Surrogate-model predictions

| compound | space group | system | theory | result |
|---|---|---|---|---|
| monoclinic HfO₂ | - | complex of N in an interstitial position and Lu replacing Hf | ML-estimated HSE06 | association energy for Lu_Hf⁻¹ + Nᵢ⁺³ ⇌ (Lu_Hf-Nᵢ)⁺² (isolated defects minus complex) 1.11 eV |
| alpha-Al₂O₃ | - | complex of a native O interstitial and antisite O on the Al sublattice | ML-estimated HSE06 | association energy for O_Al⁺¹ + Oᵢ⁰ ⇌ (O_Al-Oᵢ)⁺¹ (isolated defects minus complex) 1.75 eV |
| 4H-SiC | - | complex of vanadium replacing C and Ga replacing Si | ML-predicted HSE06 | association energy for neutral pair from neutral constituents (isolated defects minus complex) 2.69 eV |
| diamond cubic Si | Fd-3m | Lu on Si's site next to Sb on Si's site | ML-HSE06 | association energy for Fermi energy at the conduction band edge (isolated defects minus complex) 0.58 eV |
| wurtzite GaN | - | complex of F replacing N and Ba replacing Ga | ML-HSE06 | association energy for Ba_Ga⁻¹ + F_N⁺² ⇌ (Ba_Ga-F_N)⁺¹ (isolated defects minus complex) 2.18 eV |